LiBSe2 (I-42d), (102) surface, from the bulk band edges | ML-DFT-r2SCAN | ionization energy: 5.61 eV
cubic Nb₃Sn (100) on top of bcc Cr (100) | ML-r²SCAN+rVV10 (remark: this method failed a lab check) | work of separation: 3.49 J/m²
Ti₂NbSe₄ (C2/m) | ML-DFT-r2SCAN | shear modulus: 49 GPa
silinaite (NaLiSi₂O₅·2H₂O) | ML-DFT-HSE06 | predicted band gap: 6.96 eV
Lu₀.₃₄Sn₀.₃₁Se₀.₃₅ glass | ML-r²SCAN with HSE06's shift (remark: a learned potential made the glass; this method failed a lab check) | predicted Tauc gap: 1.41 eV
Ca₅Bi₃F (I4/mcm), tin substituting for bismuth (SnBi), in the growth regime where the defect forms most readily | ML-r²SCAN+rVV10 with HSE06 band edges (remark: further charges may be stable) | formation energy with Fermi level in mid gap: -0.05 eV
cubic CuCl (110) on top of cubic CdF₂ (111) | ML-r²SCAN+rVV10 (remark: this method failed a lab check) | work of separation: 0.43 J/m²
CaGaAlSe₄ (P1̄) | ML-r²SCAN+rVV10 | formation energy: -1.26 eV/atom
ZrNi deposited on AlAs (001) | ML-DFT-r2SCAN | interface energy: 0.21 J/m²
NpMoO6 (P4/nmm) | ML-r²SCAN+U, with HSE06's ε∞ | static dielectric constant: 8.9
Ga(010) on GeO2(100) (rutile structure) | ML-r²SCAN+rVV10 with HSE06 band edges | electron barrier: -0.11 eV
IrTe₂/ML h-BN junction | ML-r²SCAN+rVV10 with HSE06 band edges (remark: this method failed a lab check) | electron barrier: 3.79 eV
CaTbIn₂Bi₆ (C2/m) | ML-r²SCAN+rVV10 | shear modulus: 13.4 GPa
ZrSn₇O₁₆ (Immm), yttrium substituting for tin (YSn) | an ML model of the study of a defect (r²SCAN, against HSE06's band edges) (remark: further charges may be stable) | defect's formation energy in mid-gap, under the growth that favours it: 1.82 eV
Zn₀.₅₄La₀.₃₂Mg₀.₁₄O₁.₁₆ glass | ML-DFT-r2SCAN (remark: a learned potential made the glass) | static dielectric constant: 17.3
BaTi₇Ga₁₄Sn₁₄Pt (R3m) | ML-DFT-r2SCAN | plasma frequency: 2.25 eV
Ni₇GaSb₂As₂ (P3m1) | ML-DFT-r2SCAN | plasma frequency: 4.57 eV
RaSnS₃ (Pnma), evaluated at temperature T = 300 K | ML-r²SCAN+rVV10 | isotopically pure lattice thermal conductivity: 2.53 W/(m K)
Cu₆Pt₂₉ (P1̄) | ML-DFT-r2SCAN | shear modulus: 73 GPa
Y₅Ti₂Nb₂In₄Mo₂Pd₈ (C2/m) | ML-DFT-r2SCAN | phonon-limited resistivity at 300 K: 112 μΩ cm
monoclinic BiS₂ (101̄) on top of β-ThCl₄ (001) | ML-r²SCAN+rVV10 (remark: this method failed a lab check) | work of separation: 0.39 J/m²
HfTa₃C₄(111) surface (Cmmm) | ML-DFT-r2SCAN | surface energy: 2.03 J/m2
B₀.₄₈Si₀.₄₁P₀.₁₁O₁.₈₁₅ glass | ML-r²SCAN with HSE06's shift (remark: a learned potential made the glass; this method failed a lab check) | predicted Tauc gap: 8.01 eV
SrPdAs(0001) surface (P6̄m2) | ML-RPBE | adsorption energy of O by RPBE: -0.56 eV
YInO₃/PbZrO₃ heterojunction grown on PbSnO₃(001) | an ML model of a dielectric-dependent hybrid+SOC (remark: this method failed a lab check) | hole barrier from the first layer into the second: -0.68 eV
BaSr₃Ca₂Te₆ (R3c) | ML-DFT-r2SCAN | bulk modulus: 34.3 GPa
cubic SrO (100) with a bct In (110) overlayer | ML-r²SCAN+rVV10 with HSE06 band edges (remark: this method failed a lab check) | electron barrier: 1.74 eV
monoclinic Bi₂In₄S₉ (001) on top of orthorhombic GeSe (100) | ML-r²SCAN+rVV10 (remark: this method failed a lab check) | work of separation: 0.40 J/m²
silver yttrium molybdate (YAgMo₂O₈) (C2/m), evaluated at temperature T = 300 K | ML-DFT-r2SCAN | isotopically pure lattice thermal conductivity: 1.21 W/(m K)
RbMg₁₄Cu₃Te₇Se₉(101̄4) surface (R3m), from the bulk band edges | ML-r²SCAN+rVV10 | ionization energy: 4.56 eV
PtTe/ML SnSe junction | ML-r²SCAN+rVV10 | unrelaxed work of separation: 0.42 J/m²
Ba₂AgMg₃Al₄ (P4̄m2), neutral barium vacancy (VBa), in the barium-rich limit | ML-DFT-r2SCAN | formation energy: 3.04 eV